| Compound | Space group | Functional | Mean electron effective mass [electron masses] |
|---|---|---|---|
| nickel(III) phosphate | I4̄ | ML-DFT-r2SCAN | 9.3 |